ML-r2SCAN+rVV10 with HSE06 band edges predicts that Fm-3m TaN(100) on F-43m CdTe(110) (remark: this method failed a lab check) has a Schottky barrier to the valence band of 1.1 eV. ML-r2SCAN+rVV10 with HSE06 band edges predicts that NdTe(100) (Fm-3m)/CaCN2(01-12) (R-3m) (remark: this method failed a lab check; 4f levels left out) has a Schottky barrier to the valence band of 3.4 eV. ML-r2SCAN+rVV10 with HSE06 band edges gives Ti5Si4(001) (P41212)/Rb2Te(111) (Fm-3m) (remark: this method failed a lab check) a Schottky barrier to the valence band of 2.3 eV. ML-r2SCAN+rVV10 with HSE06 band edges gives Cr2AlC(0001) (P63/mmc)/Ca2GeO4(100) (Pnma) (remark: this method failed a lab check) a Schottky barrier to the valence band of 4.4 eV. ML-r2SCAN+rVV10 with HSE06 band edges predicts that MgPd(111) (Pm-3m)/TeO3(11-20) (R-3c) (remark: this method failed a lab check) has a Schottky barrier to the valence band of 3.5 eV. ML-r2SCAN+rVV10 with HSE06 band edges predicts that CuAl(11-2) (C2/m)/HfO2(111) (Fm-3m) (remark: this method failed a lab check) has a Schottky barrier to the valence band of 4.2 eV. ML-r2SCAN+rVV10 with HSE06 band edges predicts that P63/mmc MnSb(10-10) on P4/nmm PbClF(001) (remark: this method failed a lab check) has a Schottky barrier to the valence band of 3.3 eV. ML-r2SCAN+rVV10 with HSE06 band edges predicts that FeNi3(110) (Pm-3m)/B6O(01-12) (R-3m) (remark: this method failed a lab check) has a Schottky barrier to the valence band of 1.6 eV.